formula, symmetry, theory, lowest free-carrier plasma energy [eV]
Mg8CoZn2, C2/m, ML-r2SCAN, 4.11
La6Y8ZrTi, Cm, ML-r2SCAN, 1.39